Rough figures, taken from calculations and perturbed at random

approximate DFT-HSE06 gives substitutional Y on the Al site paired with substitutional Hf on the Al site in sapphire (Al2O3) (remark: some electrons of Hf_Al–Y_Al(-2) may be the host's own; some electrons of Hf_Al–Y_Al(-3) may be the host's own) a transition level ε(2-/3-) measured down from the CBM of 0.46 eV.
approximate DFT-HSE06 predicts that a vacancy of Si next to interstitial O in 4H-SiC (P63mc) (remark: v_Si–O_i(0) can rearrange into a lower defect; v_Si–O_i can rearrange into a lower defect) has a transition level ε(0/-) measured from the VBM of 1.98 eV.
approximate DFT-HSE06 predicts that substitutional Sr on the Zr site paired with substitutional Mg on the Zr site in baddeleyite (O2Zr) (remark: the host may rearrange around Mg_Zr–Sr_Zr(-2)) has a pair binding energy (> 0 is attractive) for Mg_Zr (q = 0) + Sr_Zr (q = -2) -> (Mg_Zr–Sr_Zr) (q = -2) of 1.08 eV.
approximate DFT-HSE06 predicts that a H interstitial paired with substitutional Zr on the Hf site in ferroelectric orthorhombic HfO2 has a pair binding energy (> 0 is attractive) for Zr_Hf (q = 0) + H_i (q = -1) -> (Zr_Hf–H_i) (q = -1) of 0.27 eV.
approximate DFT-HSE06 gives substitutional Ga on the Hf site paired with substitutional F on the O site in HfO4Zr (Pc, No. 7) (long-range-ordered alloy) (remark: the host may rearrange around F_O–Ga_Hf(-2)) a transition level ε(0/2-) measured from the VBM of 4.99 eV.
approximate DFT-HSE06 gives substitutional C on the Si site paired with substitutional C on the Si site in α-quartz O2Si (P3_221, No. 154) (remark: the host may rearrange around C_Si–C_Si(-1)) a pair binding energy (> 0 is attractive) for C_Si (q = 0) + C_Si (q = 0) + e⁻ -> (C_Si–C_Si) (q = -1) of 1.3 eV.
approximate DFT-HSE06 gives substitutional O on the N site paired with substitutional Mg on the Ga site in GaN a pair binding energy (> 0 is attractive) for Mg_Ga (q = -1) + O_N (q = +1) -> (Mg_Ga–O_N) (q = 0) of 0.96 eV.